Rough figures, taken from calculations and perturbed at random

Q: What does approximate hybrid DFT (HSE06) give for a Mg–C defect pair (Mg_Al–C_O) in α-Al2O3?
A: The binding energy of the complex (C_O[3+] + Mg_Al[-] → (C_O–Mg_Al)[2+], positive if bound) is 1.21 eV.

Q: What does approximate hybrid DFT (HSE06) give for Sn on Si's site next to a vacancy of O in alpha-quartz SiO2 [P3221]?
A: The binding energy of the complex (Sn_Si[0] + V_O[0] → (Sn_Si–V_O)[0], positive if bound) is 2.25 eV.

Q: What does approximate hybrid DFT (HSE06) give for a N–Ca defect pair (N_O–Ca_Hf) in monoclinic HfO2 (remark: the host may rearrange around N_O(+3))?
A: The binding energy of the complex (Ca_Hf[2-] + N_O[3+] → (Ca_Hf–N_O)[+], positive if bound) is 2.44 eV.